# Values estimated by a neural network for possibly hypothetical materials

orthorhombic PtSi(101) on top of hexagonal NdGa2(10-11) / ML-r2SCAN+rVV10 (remark: this method failed a lab check) / interface separation energy: 2.5 J m⁻²
cubic NaBr(100) on top of cubic Cu(111), fit 4 / ML-r2SCAN+rVV10 (remark: this method failed a lab check) / interface separation energy: 0.6 J m⁻²
C2221 Y3TaO7(100) on I41md TaP(001) / ML-r2SCAN+rVV10 (remark: this method failed a lab check) / interface separation energy: 2.2 J m⁻²
cubic MgO(100) on top of trigonal HfS2(0001) / ML-r2SCAN+rVV10 (remark: this method failed a lab check) / interface separation energy: 0.4 J m⁻²